Surrogate-model predictions

Crystal & Symmetry & Case & Theory & Remark & Result \\
\hline
monoclinic HfO2 & - & O atom occupying a Hf site beside a Nb atom occupying a Hf site & ML-estimated HSE06 & - & binding energy (positive if they attract) (Nb_Hf(+1) + O_Hf(+1) → Nb_Hf–O_Hf(+2)) 0.18 eV \\
zinc-blende BAs & - & complex of Cl at an As site and a H atom at an interstitial site & ML-estimated HSE06 & - & Fermi-level-dependent binding energy at mid-gap 1.97 eV \\
SiGe, ordered as zinc blende (the real alloy is random) & - & tin at a germanium site paired with an extra, interstitial potassium atom & estimated HSE06 & - & reaction energy gain for Sn_Ge(0) + K_i(+1) → Sn_Ge–K_i(+1) 0.11 eV \\
monoclinic ZrO2 & - & S substituting for O and one Mg atom in place of a host Zr atom on neighbouring sites & ML-estimated HSE06 & shallow levels aren't counted & transition level for +4/+2 relative to the VBM 1.53 eV \\
wurtzite GaN & P63mc & substitutional beryllium on the gallium sublattice next to an oxygen interstitial & estimated HSE06 & - & association energy for Be_Ga(0) + O_i(+1) → Be_Ga–O_i(+1) 1.66 eV \\
C & Fd-3m & fluorine at a carbon site paired with substitutional gallium on the carbon sublattice & ML-predicted HSE06 & - & binding energy (positive if they attract) (between neutral defects) 6.28 eV \\
wurtzite AlN & P63mc & Ti atom occupying an Al site beside a Ta atom occupying an Al site & ML-HSE06 & - & complex binding energy, Ta_Al(+1) + Ti_Al(0) → Ta_Al–Ti_Al(+1) 0.63 eV \\
4H-SiC & P63mc & F_Si substitutional defect directly beside one Sc atom in place of a host Si atom & ML-estimated HSE06 & - & fixed-charge binding energy for F_Si(0) + Sc_Si(-1) → F_Si–Sc_Si(-1) 1.18 eV \\
α-Al2O3 & - & nearest-neighbour pair of In on the Al sublattice and Zr at a site normally held by Al & estimated HSE06 & - & reaction energy gain for In_Al(0) + Zr_Al(0) → In_Al–Zr_Al(0) 0.21 eV \\
zinc-blende GaAs & - & Cl_i-Cr_i pair & ML-HSE06 & - & binding energy (attraction positive) for Cl_i(-1) + Cr_i(+1) → Cl_i–Cr_i(0) 0.88 eV \\
α-quartz SiO2 & - & 1NN complex of Ga on the Si sublattice with H at an interstitial site & ML-estimated HSE06 & - & binding energy with the Fermi level at the valence band's top 0.51 eV \\
diamond cubic Si & - & extra, interstitial Cl atom beside Y on the Si site & estimated HSE06 & shallow levels aren't counted & +2/+1 thermodynamic level (from VBM) 0.19 eV \\
bixbyite Sc2O3 & - & Al at a Sc site paired with a C_O substitution & estimated HSE06 & shallow levels aren't counted & ε(+2/0) above the valence band maximum 3.36 eV \\
bixbyite In2O3 & Ia-3 & nearest-neighbor pair of Ti at an In site and O substituting for In & ML-predicted HSE06 & - & binding energy at E_F = the conduction band's bottom 0.93 eV \\
germanium & - & one Fe atom in an interstitial position next to one Li atom in an interstitial position & surrogate HSE06 & - & charge-conserving binding energy for Fe_i(+1) + Li_i(+1) → Fe_i–Li_i(+2) -0.11 eV \\
sinoite (Si2N2O) & - & Si monovacancy as a nearest neighbour of the Zr_Si substitutional defect & ML-HSE06 & - & binding energy of the pair in charge state -3 1.26 eV \\